ML-r2SCAN+rVV10 predicts that amorphous Se50Ge44In6 (remark: a learned potential made the glass) has a Young's modulus of elasticity of 32 GPa.
ML-r2SCAN+U and HSE06 gives EuVP2O8 [C2/m] an electronic part of the relative permittivity (ε_el) of 3.5.